Surrogate-model predictions

estimated HSE06 run on GeO2 (P3121), interstitial S diffusion, α-quartz, charge -2 finished: kinetic barrier to long-range diffusion = 0.51 eV
ML-predicted HSE06 run on 2H-WS2, In on W's site next to Ti on W's site finished: binding energy for In_W(-1) + Ti_W(-1) → In_W–Ti_W(-2) = -0.22 eV
estimated HSE06 run on ZrO2 (P42/nmc), 0 state of S on interstitial sites, tetragonal finished: hopping barrier for long-range diffusion = 0.96 eV
surrogate HSE06 run on rutile SnO2, Mg on Sn's site next to Sc on Sn's site finished: binding energy (Fermi level at the valence band's top) = 0.89 eV
surrogate HSE06 run on silicon, substitutional Ge on the Si sublattice next to a Cl interstitial finished: binding energy evaluated at the conduction band's bottom = -0.05 eV
surrogate HSE06 run on bulk 2H-WSe2, C_Se-O_i complex finished: pair binding energy at total charge -1 = 0.79 eV
ML-predicted HSE06 run on bixbyite In2O3, interstitial F beside a Cd_In substitution (remark: shallow levels aren't counted) finished: E_C − ε(-1/-2) = 1.06 eV
estimated r2SCAN run on monoclinic HfO2, B in interstitial configuration, q = +1 finished: migration enthalpy = 1.28 eV